Surrogate-model predictions

## zinc-blende ZnSe (#216), La-C pair (La_Zn–C_i)
estimated HSE06 results
remark: shallow levels aren't counted
transition level above valence band (+3/+2): 0.06 eV

## cubic yttrium oxide (#206), Fe-Mn pair (Fe_Y–Mn_i)
surrogate HSE06 results
binding energy (positive if they attract) (Fe_Y(0) + Mn_i(+2) → Fe_Y–Mn_i(+2)): 0.97 eV

## 4H-SiC (P63mc), Cl on C's site next to N on C's site
ML-estimated HSE06 results
binding energy (positive if they attract) (Cl_C(+1) + N_C(+1) → Cl_C–N_C(+2)): -0.07 eV

## monoclinic hafnium oxide, Be-F pair (BeHf–FO)
ML-predicted HSE06 results
binding energy (positive if they attract) (between neutral defects): 4.92 eV

## corundum alumina, W interstitial migration, charge state +3
ML-predicted r2SCAN results
migration barrier: 3.56 eV

## 2H-aluminum nitride, Zr-Al pair (Zr_Al–Al_i)
ML-predicted HSE06 results
remark: shallow levels aren't counted
transition level above valence band (-1/-2): 5.45 eV

## zinc-blende SiGe, B-Sb pair (BGe–SbGe), ordered alloy
ML-estimated HSE06 results
binding energy (positive if they attract) (Fermi level at the valence band's top): 0.32 eV

## bixbyite indium oxide, Fe-Mg pair (FeIn–MgIn)
ML-estimated HSE06 results
binding energy (positive if they attract) (Fermi level at the conduction band's bottom): -0.13 eV

## wurtzite zinc oxide (#186), Cl-Mn pair (Cl_i–Mn_i)
surrogate HSE06 results
binding energy (positive if they attract) (between neutral defects): 0.4 eV

## monoclinic zirconia, Ba-Hf pair (BaZr–HfZr)
ML-HSE06 results
binding energy (positive if they attract) (Fermi level at mid-gap): 0.03 eV

## GaN (P63mc), Li migration by the vacancy mechanism, wurtzite, on Ga's site, paired with a vacancy of Ga, charge -5
estimated HSE06 results
migration barrier: 1.92 eV

## CuAu-I ordered GaInAs2, Mg-Sn pair (MgGa–SnIn), ordered alloy
surrogate HSE06 results
binding energy (positive if they attract) (between neutral defects): 0.9 eV

## h-boron nitride (#194), S-Be pair (S_N–Be_i)
ML-estimated HSE06 results
remark: shallow levels aren't counted
transition level above valence band (+3/+1): 1.89 eV

## bulk 2H-molybdenum disulfide, H interstitial migration, charge state +1
estimated r2SCAN results
migration barrier: 0.37 eV

## periclase (magnesium oxide), vacancy-Be pair (Vac_Mg–Be_i)
ML-predicted HSE06 results
remark: shallow levels aren't counted
transition level above valence band (+1/0): 0.36 eV

## garnet YAG, Lu interstitial migration, charge state +3
estimated HSE06 results
migration barrier: 1.38 eV